Machine-learning estimates, not calculations

ML-r2SCAN+rVV10 gives Nb(100) (Im-3m) deposited on MoSe2(0001) (P6_3/mmc) (remark: this method failed a lab check: work of separation) an interface separation energy of 1.83 J m⁻².